Estimated by a model fitted to DFT

Formula; Functional; Work of separation [J/m²]
BaO2H2(001) (P2_1/c) on RbDyS2(0001) (R-3m); ML-r2SCAN+rVV10; 0.63
ThRh3(111) (Pm-3m) on Ta5N6(0001) (P6_3/mcm); ML-r2SCAN+rVV10; 3.18